It is known that Ag₂Ti₂O₅ has an ML-estimated average atomic volume of 12.08 Å³.
Parameter used for GdAu₃ — ML-estimated atomic volume Ω: 19.68 Å³/atom
Per our discussion, Ca₇Ni₄O₁₃ has an ML-estimated volume per atom of 11.59 Å³.
The ML-estimated atomic volume of Sr₃HfF₁₀ (room temperature) is 13.6 Å^3.